Machine-learning estimates for possibly hypothetical materials

| Crystal | Method | Remark | Result |
|---|---|---|---|
| a-Si₀.₆Ta₀.₄O₁.₆P₀.₄/4H-SiC interface | ML-r2SCAN with hybrid band edges | a learned potential made the glass; this method failed a lab check | conduction band offset (Si₀.₆Ta₀.₄O₁.₆P₀.₄ relative to 4H-SiC) 1.45 eV |
| a-Al₀.₆Si₀.₄O₁.₀₃N₀.₄₄/Ge interface | ML-r2SCAN with hybrid band edges | a learned potential made the glass; this method failed a lab check | conduction band offset (Al₀.₆Si₀.₄O₁.₀₃N₀.₄₄ relative to Ge) 3.03 eV |
| a-Be₀.₈Ca₀.₂O/1L-MoS₂ interface | ML-r2SCAN with hybrid band edges | a learned potential made the glass; this method failed a lab check | conduction band offset (Be₀.₈Ca₀.₂O₁ relative to MoS₂) 3.84 eV |
| a-Tm₂Ca₂O₅/4H-SiC interface | ML-r2SCAN with hybrid band edges | a learned potential made the glass; this method failed a lab check; 4f levels left out | conduction band offset (Tm₂Ca₂O₅ relative to 4H-SiC) -0.32 eV |
| a-Hf₀.₇Sr₀.₃O₁.₇/GaN interface | ML-r2SCAN with hybrid band edges | a learned potential made the glass; this method failed a lab check | conduction band offset (Hf₀.₇Sr₀.₃O₁.₇ relative to GaN) 1.97 eV |
| a-Sc₀.₉Nd₀.₁O₁.₅/SiGe₃ interface | ML-r2SCAN with hybrid band edges | a learned potential made the glass; this method failed a lab check; 4f levels left out | conduction band offset (Sc₀.₉Nd₀.₁O₁.₅ relative to SiGe₃) 2.36 eV |
| a-TiO₁.₂₂N₀.₅₂/Ge₇Sn interface | ML-r2SCAN with hybrid band edges | a learned potential made the glass; this method failed a lab check | conduction band offset (Ti₁O₁.₂₂N₀.₅₂ relative to Ge₇Sn) 1.13 eV |
| a-Ca₀.₉Zr₀.₁O₁.₁/GaN interface | ML-r2SCAN with hybrid band edges | a learned potential made the glass; this method failed a lab check | conduction band offset (Ca₀.₉Zr₀.₁O₁.₁ relative to GaN) 1.17 eV |
| a-Ta₀.₉Sc₀.₁O₂.₄/GaAs interface | ML-r2SCAN with hybrid band edges | a learned potential made the glass; this method failed a lab check | conduction band offset (Ta₀.₉Sc₀.₁O₂.₄ relative to GaAs) 1.22 eV |
| a-Ti₀.₈P₀.₂O₂.₁/In₂AsP interface | ML-r2SCAN with hybrid band edges | a learned potential made the glass; this method failed a lab check | conduction band offset (Ti₀.₈P₀.₂O₂.₁ relative to In₂AsP) 1.89 eV |
| a-Al₀.₈Si₀.₂O₁.₆/1L-WS₂ interface | ML-r2SCAN with hybrid band edges | a learned potential made the glass; this method failed a lab check | conduction band offset (Al₀.₈Si₀.₂O₁.₆ relative to WS₂) 1.89 eV |
| a-SiZnO₃/1L-WS₂ interface | ML-r2SCAN with hybrid band edges | a learned potential made the glass; this method failed a lab check | conduction band offset (SiZnO₃ relative to WS₂) 1.27 eV |
| amorphous Be0.9Ge0.1O1.1 on GaN | ML-r2SCAN with hybrid band edges | a learned potential made the glass; this method failed a lab check | conduction band offset (Be₀.₉Ge₀.₁O₁.₁ relative to GaN) 2.59 eV |
| amorphous Sn0.7P0.3O2.15 on GaN | ML-r2SCAN with hybrid band edges | a learned potential made the glass; this method failed a lab check | conduction band offset (Sn₀.₇P₀.₃O₂.₁₅ relative to GaN) -0.17 eV |
| a-Si₀.₆Ge₀.₄O₂/1L-MoTe₂ interface | ML-r2SCAN with hybrid band edges | a learned potential made the glass; this method failed a lab check | conduction band offset (Si₀.₆Ge₀.₄O₂ relative to MoTe₂) 1.38 eV |
| a-Hf₀.₉Al₀.₁O₁.₉₅/3C-SiC interface | ML-r2SCAN with hybrid band edges | a learned potential made the glass; this method failed a lab check | conduction band offset (Hf₀.₉Al₀.₁O₁.₉₅ relative to 3C-SiC) 2.45 eV |
| amorphous Al0.7Mg0.3O1.35 on InP | ML-r2SCAN with hybrid band edges | a learned potential made the glass; this method failed a lab check | conduction band offset (Al₀.₇Mg₀.₃O₁.₃₅ relative to InP) 2.67 eV |
| a-BaSiO₃/GaN interface | ML-r2SCAN with hybrid band edges | a learned potential made the glass; this method failed a lab check | conduction band offset (BaSiO₃ relative to GaN) 2.32 eV |
| a-Ga₀.₉Si₀.₁O₀.₉₄N₀.₄/4H-SiC interface | ML-r2SCAN with hybrid band edges | a learned potential made the glass; this method failed a lab check | conduction band offset (Ga₀.₉Si₀.₁O₀.₉₄N₀.₄ relative to 4H-SiC) -0.94 eV |
| amorphous Al0.7Be0.3O1.45 on GaN | ML-r2SCAN with hybrid band edges | a learned potential made the glass; this method failed a lab check | conduction band offset (Al₀.₇Be₀.₃O₁.₄₅ relative to GaN) 2.77 eV |
| amorphous Si0.8Zn0.2O1.8 on InGaAs2 | ML-r2SCAN with hybrid band edges | a learned potential made the glass; this method failed a lab check | conduction band offset (Si₀.₈Zn₀.₂O₁.₈ relative to InGaAs₂) 3.62 eV |
| a-La₀.₉Ti₀.₁O₁.₁₃N₀.₂₈/4H-SiC interface | ML-r2SCAN with hybrid band edges | a learned potential made the glass; this method failed a lab check | conduction band offset (La₀.₉Ti₀.₁O₁.₁₃N₀.₂₈ relative to 4H-SiC) -0.06 eV |
| a-Al₀.₆P₀.₄O₁.₉/1L-MoSe₂ interface | ML-r2SCAN with hybrid band edges | a learned potential made the glass; this method failed a lab check | conduction band offset (Al₀.₆P₀.₄O₁.₉ relative to MoSe₂) 2.21 eV |
| amorphous Tm0.7Al0.3O1.5 on 4H-SiC | ML-r2SCAN with hybrid band edges | a learned potential made the glass; this method failed a lab check; 4f levels left out | conduction band offset (Tm₀.₇Al₀.₃O₁.₅ relative to 4H-SiC) 0.47 eV |